Output of a DFT surrogate for materials that may not exist

Crystal	Symmetry	Case	Functional	Total energy change on exchanging the positions of two nearby atoms [eV]
SrSe	No. 63	pair of Sr_Se and Se_Sr antisite defects, charge: 0	ML-r²SCAN+rVV10	9.51
YOF	No. 129	pair of F_O and O_F antisite defects, charge: 0	ML-r²SCAN+rVV10	0.38
Sr2GeS4	Ama2	Ge and Sr on each other's sites, charge: 0	ML-r²SCAN+rVV10	3.11
Zn2C3O8	C2/m	C and Zn on each other's sites, charge: 0	ML-r²SCAN	4.55
Zn3Ca3Te2O4	No. 160	pair of Ca_Zn and Zn_Ca antisite defects, charge: 0	ML-r²SCAN+rVV10	1.50
LaYO3	No. 185	pair of La_Y and Y_La antisite defects, charge: 0	ML-r²SCAN	0.10
InMg2Sc	No. 123	pair of In_Mg and Mg_In antisite defects, charge: 0	ML-r²SCAN	0.46
MnSe2O5	No. 60	pair of Mn_Se and Se_Mn antisite defects, charge: 0	ML-r²SCAN+U	1.93